These calculated values have been blurred a little, so none is exact.

For a system consisting of the amorphous HfSiO$_4$–Tc$_3$Pt interface (remark: a learned potential made the glass), the approximate r2SCAN unrelaxed work of separation is about 1.25 J/m².
Checked the approximate r2SCAN unrelaxed work of separation for the amorphous SiO$_2$–Cr$_3$Mo interface (remark: a learned potential made the glass) and got 1.52 J/m².
At the approximate r²SCAN+rVV10 level, the unrelaxed work of separation for monolayer α-In2Se3 (octahedral In down) on PtTe2 is about 0.73 J/m².
Based on approximate r2SCAN, the unrelaxed work of separation for the amorphous HfO$_2$–Ru$_3$Ir interface (remark: a learned potential made the glass) is estimated at 2.5 J/m².
The approximate r2SCAN value of the unrelaxed work of separation for crystalline NbVC2 on amorphous ZrO2 with 7 O/nm² between them (remark: a learned potential made the glass) is about 4.14 J/m².
Based on approximate r2SCAN, the unrelaxed work of separation for the amorphous Al$_2$O$_3$–MnSb interface (remark: a learned potential made the glass) is estimated at about 0.56 J/m².
Approximate r2SCAN | the amorphous ZrO$_2$–crystalline Pd$_3$Al interface, with 7 O/nm² at the interface (remark: a learned potential made the glass) | unrelaxed work of separation | 4.16 J/m²
